Surrogate-model predictions

Crystal	Theory	Remark	Result
Ta2B (101) (I4/mcm) deposited on Gd2BiO2 (103) (I4/mmm)	surrogate r2SCAN+rVV10	-	interface separation energy 2.69 J/m^2
CrO2 (101) (P42/mnm) deposited on SrMg2As2 (0001) (P-3m1)	surrogate r2SCAN+rVV10	this method failed a lab check: work of separation	interface separation energy 1.54 J/m^2
YGa2 (0001) (P6/mmm) deposited on Y6WO12 (10-11) (R-3)	surrogate r2SCAN+rVV10	this method failed a lab check: work of separation	interface separation energy 1.9 J/m^2
Pm-3m HfIr3(111) on Fd-3m ZrMo2(111)	surrogate r2SCAN+rVV10	-	interface separation energy 5.88 J/m^2
TaN (100) (Fm-3m) deposited on IrGe4 (0001) (P3121)	surrogate r2SCAN+rVV10	-	interface separation energy 2.1 J/m^2
MgAg (111) (Pm-3m) deposited on Cs2TeBr6 (111) (Fm-3m)	surrogate r2SCAN+rVV10	this method failed a lab check: work of separation	interface separation energy 0.98 J/m^2
CuZn (110) on a Ca-terminated CaTiO3 (010) (orthorhombic perovskite type) substrate	surrogate r2SCAN+rVV10	this method failed a lab check: a work of adhesion's change between two substrates	work of interfacial separation per unit area 0.86 J/m^2
ScAl3 (100) (Pm-3m) deposited on MnTe (10-10) (P63/mmc)	surrogate r2SCAN+rVV10	this method failed a lab check: work of separation	interface separation energy 0.9 J/m^2
Au (001) on a Ni2Si (210) (Co2Si type) substrate	surrogate r2SCAN+rVV10	this method has passed no lab check, and failed one on pairs that react	work of interfacial separation per unit area 2.89 J/m^2
Pm-3m NbO(100) on I4/mcm Ta2B(001)	surrogate r2SCAN+rVV10	-	interface separation energy 4.69 J/m^2
MgGeAs2 (100) (I-42d) deposited on LaOCl (001) (P4/nmm)	surrogate r2SCAN+rVV10	-	interface separation energy 0.56 J/m^2
CoSi2 (110) (Fm-3m) deposited on HfSiO4 (101) (I41/amd)	surrogate r2SCAN+rVV10	this method failed a lab check: work of separation	interface separation energy 0.96 J/m^2